According to ML-r²SCAN, K$_2$Y$_2$HfSe$_6$ (C2/m) has a predicted minimum direct band gap of 2.51 eV.
At the ML-HSE06 level, ZnGa$_2$SnAs$_4$ (I$\bar{4}$2m) shows a predicted minimum direct band gap of 0.96 eV.